Estimates, from a fitted model

Columns: ML-estimated average atomic volume [Å^3]; ML-estimated Debye temperature Θ_D [K]
MoV2Cs2O9 | 17.91 256
P-62m Tm3Co3Al2Si | 17.16 328
Sr2BeH6 | 12.07 427
Ba3MgTi0.16Si1.84O8 | 14.22 429
P21/c MnO4 | 14.33 242
ReSbNaBr9 | 32.3 121
Sm3Mn2BrO8 | 13.30 375
Tl2Ga8O7 | 15.85 283